A fitted model's guesses for known or invented materials (not calculations)

Calculations on Mg on O-terminated diamond(111) with ML-DFT-r2SCAN yield an interface energy per unit area of -5.6 J m⁻².

With ML-DFT-r2SCAN, we obtain for LaNi3 on c-BN(001) an interface energy per unit area of 3.0 J m⁻².

Calculations on LaIr5 on AlGaAs2(110) with ML-DFT-r2SCAN yield an interface energy per unit area of -0.4 J m⁻².

With ML-DFT-r2SCAN, we obtain for MoNi4 on BP(110) an interface energy per unit area of 1.3 J m⁻².

With ML-DFT-r2SCAN, we obtain for V3Si on GaAs(110) an interface energy per unit area of 1.0 J m⁻².

Calculations on HfRu on InP(110) with ML-DFT-r2SCAN yield an interface energy per unit area of 0.7 J m⁻².

Calculations on TiS on Si(001) with ML-DFT-r2SCAN yield an interface energy per unit area of 1.4 J m⁻².

With ML-DFT-r2SCAN, we obtain for Mo2N on InGaAs2(001) an interface energy per unit area of 1.1 J m⁻².

With ML-DFT-r2SCAN, we obtain for Ti5Te4 on 6H-SiC(0001) an interface energy per unit area of 1.7 J m⁻².

Calculations on Zr2Ga on Si(001) with ML-DFT-r2SCAN yield an interface energy per unit area of -0.2 J m⁻².

Calculations on Ti2AlC on diamond(110) with ML-DFT-r2SCAN yield an interface energy per unit area of 1.4 J m⁻².

Calculations on HfRu on SiGe(110) with ML-DFT-r2SCAN yield an interface energy per unit area of 1.0 J m⁻².

With ML-DFT-r2SCAN, we obtain for RuSb on CdZnTe2(110) an interface energy per unit area of 0.7 J m⁻².

With ML-DFT-r2SCAN, we obtain for V2AlC on InAlP2(001) an interface energy per unit area of 0.6 J m⁻².

With ML-DFT-r2SCAN, we obtain for VN on diamond(111) an interface energy per unit area of 3.0 J m⁻².

With ML-DFT-r2SCAN, we obtain for TaRu on InGaAs2(001) an interface energy per unit area of 0.6 J m⁻².